These calculated values have been blurred a little, so none is exact

* SiC (P63mc), Sn_Si-V_Si pair, q = -2, 4H, unpaired electrons: 2: approximate HSE06 migration barrier (within the (0 0 1) plane) 2.95 eV
* ferroelectric orthorhombic HfO2, Ti on Hf's site next to interstitial H: approximate HSE06 binding energy (positive if they attract) (Ti_Hf(-1) + H_i(+1) → Ti_Hf–H_i(0)) 0.09 eV
* wurtzite GaN, Be on Ga's site next to a vacancy of Ga: approximate HSE06 (remark: Be_Ga–v_Ga(0) can rearrange into a lower defect; Be_Ga–v_Ga can rearrange into a lower defect) fixed-charge binding energy (q = 0) 0.56 eV